Estimated by a model fitted to DFT

- orthorhombic BeAl2O4(100) on a trigonal SrMg2N2(10-11) substrate: ML-predicted r2SCAN+rVV10 work of separation 2.3 J/m²